Surrogate-model predictions

{"compound": "m-HfO2", "system": "yttrium-oxygen pair (Y_Hf–O_i)", "method": "ML-predicted HSE06 hybrid DFT", "E_b (neutral defects, energy released on pairing) [eV]": 1.08}
{"compound": "baddeleyite (ZrO2)", "system": "chlorine-iron pair (Cl_O–Fe_i)", "method": "surrogate HSE06 hybrid DFT", "remark": "shallow levels aren't counted", "(+6/+5) transition level below the conduction band [eV]": 5.11}
{"compound": "cubic Y2O3", "space_group": "Ia-3, No. 206", "system": "carbon-tantalum pair (C_Y–Ta_Y)", "method": "ML-estimated HSE06 hybrid DFT", "remark": "shallow levels aren't counted", "(+3/+1) transition level below the conduction band [eV]": 2.03}
{"compound": "MgO (magnesium oxide)", "system": "vacancy-mediated germanium diffusion on the magnesium sublattice, charge state 0", "method": "ML-predicted HSE06 hybrid DFT", "migration barrier [eV]": 2.47}
{"compound": "α-Al2O3", "space_group": "R-3c", "system": "N on O's site next to W on Al's site", "method": "ML-HSE06 hybrid DFT", "remark": "shallow levels aren't counted", "(-2/-3) triple acceptor level above the valence band [eV]": 7.96}
{"compound": "hexagonal La2O3", "space_group": "P-3m1, No. 164", "system": "manganese-oxygen pair (Mn_i–O_i)", "method": "ML-predicted HSE06 hybrid DFT", "E_b ((Mn_i–O_i) (q = +5) formed from Mn_i (q = +5) + O_i (q = 0), energy released on pairing) [eV]": 0.26}
{"compound": "alpha-quartz SiO2", "space_group": "P3221", "system": "Mg on Si's site next to Zn on Si's site", "method": "ML-predicted HSE06 hybrid DFT", "E_b ((Mg_Si–Zn_Si) (q = -2) formed from Mg_Si (q = -1) + Zn_Si (q = -1), energy released on pairing) [eV]": 0.9}
{"compound": "4H-SiC", "system": "bismuth-sulfur pair (Bi_C–S_C)", "method": "estimated HSE06 hybrid DFT", "E_b (p-type limit, E_F = E_v, energy released on pairing) [eV]": -1.01}
{"compound": "bixbyite In2O3", "system": "nickel-oxygen pair (Ni_In–O_i)", "method": "ML-estimated HSE06 hybrid DFT", "remark": "shallow levels aren't counted", "(0/-1) acceptor level above the valence band [eV]": 1.6}
{"compound": "rocksalt ZrN", "space_group": "Fm-3m, No. 225", "system": "vacancy-mediated germanium diffusion on the nitrogen sublattice", "method": "ML-estimated r2SCAN meta-GGA", "migration barrier [eV]": 3.84}
{"compound": "2H-WSe2", "space_group": "P63/mmc, No. 194", "system": "carbon-cobalt pair (C_Se–Co_i)", "method": "ML-predicted HSE06 hybrid DFT", "remark": "shallow levels aren't counted", "(+1/0) donor level above the valence band [eV]": 0.14}
{"compound": "monoclinic InGaZnO4 (indium gallium zinc oxide)", "space_group": "P2/m, No. 10", "system": "cadmium-strontium pair (Cd_Ga–Sr_Ga), chemically ordered alloy", "method": "ML-predicted HSE06 hybrid DFT", "E_b (neutral defects, energy released on pairing) [eV]": 0.34}
{"compound": "tetragonal GeO2", "system": "hafnium-lithium pair (Hf_Ge–Li_Ge)", "method": "estimated HSE06 hybrid DFT", "remark": "shallow levels aren't counted", "(-1/-2) double acceptor level below the conduction band [eV]": 2.24}
{"compound": "ZnO (zinc oxide)", "system": "molybdenum hopping between interstitial positions, charge state +3", "method": "surrogate HSE06 hybrid DFT", "migration barrier [eV]": 1.28}
{"compound": "tetragonal HfSiO4", "space_group": "I41/amd, No. 141", "system": "boron-zinc pair (B_Hf–Zn_Si)", "method": "ML-HSE06 hybrid DFT", "E_b ((B_Hf–Zn_Si) (q = 0) formed from B_Hf (q = 0) + Zn_Si (q = 0), energy released on pairing) [eV]": 1.58}
{"compound": "rutile SnO2", "system": "Re on Sn's site next to Ta on Sn's site", "method": "ML-predicted HSE06 hybrid DFT", "remark": "shallow levels aren't counted", "(+4/+3) transition level above the valence band [eV]": 1.42}
{"compound": "diamond cubic Si", "space_group": "Fd-3m", "system": "O on Si's site next to Te on Si's site", "method": "ML-predicted HSE06 hybrid DFT", "E_b (E_F = E_v + E_g/2, energy released on pairing) [eV]": 2.19}
{"compound": "2H-MoS2", "system": "fluorine-yttrium pair (F_S–Y_Mo)", "method": "ML-estimated HSE06 hybrid DFT", "remark": "shallow levels aren't counted", "(0/-1) acceptor level above the valence band [eV]": 0.4}
{"compound": "monoclinic HfZrO4 (hafnium zirconium oxide)", "space_group": "Pc, No. 7", "system": "boron-zirconium pair (B_Hf–Zr_i), chemically ordered alloy", "method": "ML-HSE06 hybrid DFT", "remark": "shallow levels aren't counted", "(-1/-3) transition level above the valence band [eV]": 5.2}
{"compound": "beta-Ga2O3", "space_group": "C2/m, No. 12", "system": "zinc-sodium pair (Zn_Ga–Na_i)", "method": "ML-predicted HSE06 hybrid DFT", "E_b ((Zn_Ga–Na_i) (q = +1) formed from Zn_Ga (q = 0) + Na_i (q = +1), energy released on pairing) [eV]": 0.28}
{"compound": "cubic diamond (C)", "system": "beryllium-copper pair (Be_C–Cu_i)", "method": "ML-estimated HSE06 hybrid DFT", "E_b ((Be_C–Cu_i) (q = 0) formed from Be_C (q = -1) + Cu_i (q = +1), energy released on pairing) [eV]": 3.17}
{"compound": "zinc-blende AlAs", "space_group": "F-43m", "system": "Na on Al's site next to Ni on Al's site", "method": "estimated HSE06 hybrid DFT", "E_b ((Na_Al–Ni_Al) (q = +1) formed from Na_Al (q = 0) + Ni_Al (q = +1), energy released on pairing) [eV]": 0.43}
{"compound": "tetragonal SnO", "system": "aluminum-sodium pair (Al_Sn–Na_Sn)", "method": "ML-estimated HSE06 hybrid DFT", "E_b ((Al_Sn–Na_Sn) (q = -2) formed from Al_Sn (q = -1) + Na_Sn (q = -1), energy released on pairing) [eV]": -0.12}
{"compound": "ordered zincblende SiGe", "space_group": "F-43m, No. 216", "system": "manganese hopping between interstitial positions, charge state -1", "method": "surrogate HSE06 hybrid DFT", "migration barrier [eV]": 0.73}
{"compound": "h-BN", "space_group": "P63/mmc", "system": "As on N's site next to Ba on B's site", "method": "ML-estimated HSE06 hybrid DFT", "E_b ((As_N–Ba_B) (q = +2) formed from As_N (q = +1) + Ba_B (q = +1), energy released on pairing) [eV]": 2.54}
{"compound": "zinc-blende GaAs", "space_group": "F-43m", "system": "Hf on Ga's site next to Sn on Ga's site", "method": "ML-estimated HSE06 hybrid DFT", "E_b (n-type limit, E_F = E_c, energy released on pairing) [eV]": -0.26}
{"compound": "Ni", "system": "vacancy-mediated hydrogen diffusion on the nickel sublattice", "method": "surrogate r2SCAN meta-GGA", "migration barrier [eV]": 0.83}
{"compound": "CdTe (cadmium telluride)", "system": "fluorine-hydrogen pair (F_Te–H_i)", "method": "ML-estimated HSE06 hybrid DFT", "E_b (p-type limit, E_F = E_v, energy released on pairing) [eV]": 0.44}
{"compound": "Ge", "space_group": "Fd-3m", "system": "P migration by the vacancy mechanism, diamond-cubic, on Ge's site, paired with a vacancy of Ge, charge -1", "method": "estimated HSE06 hybrid DFT", "migration barrier [eV]": 1.68}
{"compound": "anatase TiO2", "space_group": "I41/amd, No. 141", "system": "platinum hopping between interstitial positions, charge state +4", "method": "ML-HSE06 hybrid DFT", "migration barrier [eV]": 1.9}
{"compound": "ZnTe (zinc telluride)", "system": "bromine hopping between interstitial positions, charge state -1", "method": "ML-estimated HSE06 hybrid DFT", "migration barrier [eV]": 0.97}
{"compound": "β-Si3N4", "space_group": "P63/m, No. 176", "system": "sulfur hopping between interstitial positions, charge state +2", "method": "ML-r2SCAN meta-GGA", "migration barrier [eV]": 0.68}